Surrogate-model predictions

We ran surrogate r²SCAN+rVV10 on Im-3m Nb(110) on Fd-3m Si(110) (remark: this method failed a lab check: work of separation) and found that its work of interfacial separation is 3.8 J m-2. We ran surrogate r²SCAN+rVV10 on Pm-3m HfIr3(110) on Im-3m W(111) and found that its work of interfacial separation is 6.7 J m-2. We ran surrogate r²SCAN+rVV10 on Cmcm SrSn(010) on a P2₁/c Ba₃P₁₄(010) substrate (remark: this method failed a lab check: work of separation) and found that its work of interfacial separation is 0.6 J m-2. We ran surrogate r²SCAN+rVV10 on Pnma Bi2S3(100) on Fm-3m LiBr(100) and found that its work of interfacial separation is 0.3 J m-2. When Fm3̄m LaN(100) on a Cmcm Gd₃NbO₇(010) substrate is calculated with surrogate r²SCAN+rVV10, the work of interfacial separation is 0.9 J m-2. When I4/mcm V₅Si₃(101) on a Pm3̄m PrCd(111) substrate is calculated with surrogate r²SCAN+rVV10, the work of interfacial separation is 2.9 J m-2. We ran surrogate r²SCAN+rVV10 on I4/mcm W5Si3(110) on P63/mcm Hf5Si3(10-10) and found that its work of interfacial separation is 4.3 J m-2. When C2/m Ni₃Sn₄(100) on a Pnma LaBO₃(101) substrate is calculated with surrogate r²SCAN+rVV10 (remark: this method failed a lab check: work of separation), the work of interfacial separation is 1 J m-2.